About these data: all values are estimated by a machine-learned model of the named method and are neither calculated nor measured. Some random noise has been added.

The value we adopt for the estimated HSE06 binding energy (positive if they attract) (between neutral defects) of the La-F pair (La(Mo)–F(i)) in 2H-MoS2 is 1.1 eV.
According to estimated HSE06, the binding energy of the complex (neutral defects, positive = bound) for v_O-Sn_Sc in C-type scandium oxide equals about 0.93 eV.
The estimated HSE06 association energy for neutral defects (energy released on pairing) for the C<sub>Zn</sub>–N<sub>O</sub> complex in wurtzite ZnO (P6<sub>3</sub>mc, no. 186) is 3.34 eV.
With estimated HSE06, the binding energy Eb (neutral defects, energy cost of separating the pair) for Bi on La's site next to interstitial W in hexagonal La2O3 (P-3m1) is 1.6 eV.
What does estimated HSE06 give for the binding energy (cost of moving the two defects far apart, all species neutral) of zirconium at a site normally held by W directly beside an adsorbed tungsten atom in monolayer WS$_{2}$? about 1.48 eV.
The estimated HSE06 prediction for the binding energy E_b (neutral defects, isolated defects minus complex) of interstitial fluorine paired with interstitial sodium in hexagonal BN is 4.59 eV.
For reference, the estimated HSE06 binding energy of the complex (isolated defects minus complex) for neutral pair from neutral constituents for H on Te's site next to interstitial vanadium in ZnTe (F-43m) is 1.90 eV.
